{"formula": "amorphous Zn48Ga5As5S17Te25", "xc": "ML-r2SCAN+D3", "remark": "a learned potential made the glass", "formation energy per atom [eV per atom]": -0.67}